Machine-learning estimates, not calculations

{"formula": "Ti₃Al(0001) (P6₃/mmc) on Ru(0001) (P6₃/mmc)", "xc": "ML-predicted r2SCAN+rVV10", "work of separation (WoS) [J m⁻²]": 5.48}